Surrogate-model predictions

{"compound": "Si", "system": "Pd on a lattice site adjacent to the Cu interstitial", "method": "estimated HSE", "remark": "shallow levels aren't counted", "ε(0/-) − Ev [eV]": 0.85}